# Approximate values from a learned model for real and hypothetical materials

crystal, functional, remark, result
Zn0.1875Cd0.125Mg0.6875S/Mg0.75Cd0.25S on a (001) MgS substrate, ML-HSE06 + SOC, this method failed a lab check, electron barrier from the first layer into the second -0.14 eV
non-crystalline (SiO2)0.639(P2O5)0.157(TiO2)0.157(B2O3)0.048, ML-r2SCAN+rVV10, a learned potential made the glass, Young's modulus 58 GPa
amorphous Ge12S60Te28, ML-r2SCAN with HSE06's shift, a learned potential made the glass; this method failed a lab check, estimated Tauc gap 1.16 eV
Fm-3m LuS(100) on Pnnm PtGe2(101), ML-r2SCAN+rVV10, this method failed a lab check, work of separation 1.99 J/m²